Estimated by a model fitted to DFT

## Ti2GaN(0001)/YGe3(021) stack
ML-predicted r2SCAN+rVV10 results
work of separation per unit area: 3.66 J/m^2